Rough figures, taken from calculations and perturbed at random

baddeleyite-type HfO2, O-site S complexed with Hf-site W
functional: approximate DFT-HSE06
remark: a level of S_O–W_Hf may be missing
(2+/4+) thermodynamic transition level above the valence band edge: 0.98 eV

wurtzite GaN in P63mc, Sc on Ga's site next to a vacancy of N
functional: approximate DFT-HSE06
(1+/2+) thermodynamic transition level above the valence band edge: 0.47 eV

AsGa, Ga-site Cu complexed with Ga-site Zn
functional: approximate DFT-HSE06
(1-/0) thermodynamic transition level above the valence band edge: 0.13 eV

cuprite (Cu2O), O-site Cl complexed with a H interstitial defect
functional: approximate DFT-HSE06
(1-/0) thermodynamic transition level above the valence band edge: 1.71 eV